Estimates for ideal, clean interfaces

Pa-3 MgSe2(110) on P42/nmc ZrO2(100); surrogate r2SCAN+rVV10; interfacial work of separation 0.96 J/m²
Sn(101) [I4<sub>1</sub>/amd]/CuAl(11-2) [C2/m] junction; surrogate r2SCAN+rVV10; interfacial work of separation 1.69 J/m²